Calculated results with some random noise added

| compound | system | functional | remark | binding energy (Fermi level at the host's own trapped hole's level) [eV] |
|---|---|---|---|---|
| polar orthorhombic HfO2 | empty Hf lattice site adjacent to F substituting for O | approximate HSE06 | F_O–v_Hf(+1) can rearrange into a lower defect; the host may rearrange around F_O–v_Hf(+1); F_O–v_Hf can rearrange into a lower defect; v_Hf(0) can rearrange into a lower defect; the host may rearrange around v_Hf(0); v_Hf can rearrange into a lower defect | 0.24 |